## TbIrSe3 (Cmcm), (100) surface, from the bulk band edges
ML-r²SCAN+rVV10 results
remark: 4f levels left out
ionisation energy: 4.77 eV

## orthorhombic Ag$_2$HgSiSe$_4$ (Pmn2$_1$, #31), (110) slab, from the bulk band edges
ML-r²SCAN results
ionisation energy: 5.30 eV

## monoclinic Mg$_4$Si$_4$As$_2$P$_3$N$_3$ (C2, #5), (001) slab, from the bulk band edges
ML-r²SCAN results
ionisation energy: 5.02 eV

## triclinic ZnCrP$_2$O$_7$ (P$\bar{1}$, #2), (103) slab, from the bulk band edges
ML-r²SCAN+U results
ionisation energy: 5.59 eV

## monoclinic Li$_{10}$Nb$_2$Hg$_3$Ir$_3$O$_{20}$ (Pc, #7), (210) slab, from the bulk band edges
ML-HSE results
ionisation energy: 6.00 eV

## monoclinic BaMgSiS$_4$ (P2$_1$/m, #11), (001) slab, from the bulk band edges
ML-HSE results
ionisation energy: 4.23 eV

## tetragonal Y$_2$O$_3$ (P4$_2$/mcm, #132), (112) slab, from the bulk band edges
ML-HSE results
ionisation energy: 5.65 eV

## orthorhombic LiB$_{12}$Si$_2$ (Imma, #74), (011) slab, from the bulk band edges
ML-r²SCAN results
ionisation energy: 5.55 eV

## triclinic CeHf$_3$O$_8$ (P$\bar{1}$, #2), (010) slab, from the bulk band edges
ML-r²SCAN results
ionisation energy: 7.15 eV

## orthorhombic Ca$_3$P$_2$ (Pnma, #62), (101) slab, from the bulk band edges
ML-r²SCAN results
ionisation energy: 3.14 eV

## In2S3 (P-1), (010) surface, from the bulk band edges
ML-r²SCAN+rVV10 results
ionisation energy: 6.36 eV

## Na3InS3 (P21/c), (010) surface, from the bulk band edges
ML-r²SCAN results
ionisation energy: 5.23 eV

## tetragonal PrOCl (P4/nmm, #129), (001) slab, from the bulk band edges
ML-HSE results
remark: 4f levels left out
ionisation energy: 8.08 eV

## rhombohedral CaI$_2$ (R$\bar{3}$m, #166), (10$\bar{1}$1) slab, from the bulk band edges
ML-r²SCAN+U+rVV10 results
ionisation energy: 6.88 eV

## monoclinic Bi$_2$(SeO$_3$)$_3$ (P2$_1$/c, #14), (100) slab, from the bulk band edges
ML-r²SCAN results
ionisation energy: 6.97 eV

## orthorhombic Sc$_3$O$_4$Cl (Cmcm, #63), (101) slab, from the bulk band edges
ML-r²SCAN results
ionisation energy: 6.97 eV